To the reader: each result here is what a machine-learned model estimates the named functional would give, not a calculation or measurement. Some random noise has been added.

The defect binding energy (pair and separate parts all uncharged, positive means bound) that ML-HSE06 assigns to a defect pair in diamond with one Bi atom in place of a host C atom next to F occupying one C site is 4.2 eV.
Our ML-HSE06 estimate of the complex binding energy (sum of the two neutral formation energies minus that of the neutral pair) for rutile TiO2 with an interstitial Sc atom sitting right next to Fe on the Ti sublattice is about 3.8 eV.
Here the pair binding energy (energy of the isolated neutral defects minus that of the neutral pair) for a single Li interstitial in the first coordination shell of the Fe_i defect in GaN is given by ML-HSE06 as 0.92 eV.
The ML-HSE06 result for the neutral binding energy (referenced to the two isolated neutral defects, positive if pairing is favoured) of a pair of adjacent defects in In0.5Ga0.5As, with In and Ga in alternate (001) planes (the real alloy is mostly random) comprising interstitial Co and the Cr-on-In substitution is 1.2 eV.
ML-HSE06 predicts the defect-pair binding energy for P occupying one O site and Sn occupying one Zr site side by side in monoclinic ZrO2 (remark: all defects neutral) to be 1.0 eV.
Our ML-HSE06 estimate of the pair binding energy (energy of the isolated neutral defects minus that of the neutral pair) for bixbyite Y2O3 with C substituting for Y sitting right next to B at an interstitial site is 4.8 eV.
In this work, the neutral-state binding energy for Na at an interstitial site and the Bi_Ga substitutional defect on neighbouring sites in wurtzite GaN at the ML-HSE06 level is 0.7 eV.
Based on ML-HSE06, the binding energy (cost of moving the two defects far apart, all species neutral) for the Ni adatom in the first coordination shell of one Mn atom adsorbed on the sheet in monolayer WS2 is estimated at about 1.40 eV.
The entry for Fe at an interstitial site with the V_O defect as its nearest neighbour in rutile TiO2 records the ML-HSE06 binding energy (neutral pair relative to its separate neutral parts, positive if bound) as -0.13 eV.
ML-HSE06 puts the defect-defect binding energy for the Al interstitial paired with the Hf_i defect at nearest-neighbour distance in hexagonal La2O3 (remark: all defects neutral) at -0.14 eV.
[ML-HSE06] The defect-pair binding energy for the Ge-on-Ti substitution paired with the V_Ti defect at nearest-neighbour distance in TiO2 (P42/mnm) (remark: all defects neutral) is about 0.0 eV.
Going by ML-HSE06, the pair binding energy for a complex of Pd at an interstitial site and the Be_Ge substitutional defect at nearest-neighbour separation in rutile GeO2 (remark: all defects neutral) should be 5.96 eV.
ML-HSE06 puts the pair stabilization energy (energy saved by combining two neutral defects into a neutral complex) for interstitial W and Pd occupying one Ti site on neighbouring sites in TiO2 (I41/amd) at about 6.15 eV.
Property: pairing energy (isolated neutral defects minus neutral pair, positive if bound); system: the Ag interstitial paired with one Zn atom in an interstitial position at nearest-neighbour distance in rhombohedral LaAlO3; ML-HSE06 value: 0.3 eV.
In ML-HSE06, the binding energy (neutral pair relative to its separate neutral parts, positive if bound) associated with the Hf interstitial next to one Nb atom in an interstitial position in SnO is about 0.23 eV.
The ML-HSE06 functional places the association energy (energy released on pairing, with all species neutral) for one Re atom in place of a host Si atom and the H_O substitutional defect side by side in α-quartz SiO2 at 2.16 eV.
The ML-HSE06 neutral-state binding energy for As on the S sublattice as a nearest neighbour of substitutional Ta on the W site in WS2 (P63/mmc) is 0.0 eV.
The entry for Ge occupying one Al site and one S atom in an interstitial position in adjacent positions in the wurtzite AlN lattice records the ML-HSE06 binding energy (separated minus paired, all defects neutral) as about 3.6 eV.
